Estimated by a model fitted to DFT

Calculations on Hf5Te4 (110) on a PtSe2 (0001) substrate with ML-r²SCAN+rVV10 yield a separation work of 0.74 J m⁻².
Calculations on P41212 SiO2(001) on Pnma Sr3GeO(010) with ML-r²SCAN+rVV10 yield a separation work of 2.99 J m⁻².
Calculations on P-6m2 TaN(11-20) on R-3m CdCl2(0001) with ML-r²SCAN+rVV10 (remark: this method failed a lab check: work of separation) yield a separation work of 0.85 J m⁻².
With ML-r²SCAN+rVV10, we obtain for R-3m KPrO2(10-14) on I-42d CuGaS2(110) a separation work of 0.73 J m⁻².
Calculations on RuO2 (100) on a SrTa2O6 (001) substrate with ML-r²SCAN+rVV10 (remark: this method failed a lab check: work of separation) yield a separation work of 1.12 J m⁻².
With ML-r²SCAN+rVV10, we obtain for P63/mmc Ti2GaC(0001) on Pm-3m TaIr3(111) a separation work of 5.46 J m⁻².
With ML-r²SCAN+rVV10, we obtain for R-3c Ni3C(01-12) on P4/nmm InBi(102) a separation work of 2.37 J m⁻².
Calculations on NiAl (110) on a HfGe2 (010) substrate with ML-r²SCAN+rVV10 yield a separation work of 2.79 J m⁻².